1. amorphous S0.93As0.07: ML-r2SCAN+rVV10 (remark: a learned potential made the glass) Young's modulus 11 GPa
2. amorphous Ta0.71Si0.22P0.07O2.39: ML-r²SCAN (remark: a learned potential made the glass) static dielectric constant 13
3. orthorhombic IrOCl2 (Imm2, #44), (010) surface: ML-r2SCAN+rVV10 ionization potential 6.8 eV
4. cubic VIrBe4 (F-43m, #216), (110) surface: an ML model of the study of adsorption in HSE06+D4 (starting from r2SCAN's structures) adsorption energy of N by HSE06+D4 -2.2 eV